Approximate values from a learned model (not first-principles results):

At the ML-r2SCAN level, Sr3As2 (strontium arsenide) (R-3c) (temperature: 300 K) shows a κ-weighted median phonon relaxation time of 12 ps.

According to ML-r2SCAN with spin–orbit coupling, CaCu2SnS4 (I-42m) has a CB spin splitting of 0 meV.

According to ML-r2SCAN+U, YFe7RuO11 (Cc) has a molecular-field ordering temperature of 467 K.

According to ML-r2SCAN+rVV10, CsCaI3 (cesium calcium iodide) (Pm-3m) has a cohesive energy of 3.3 eV/atom.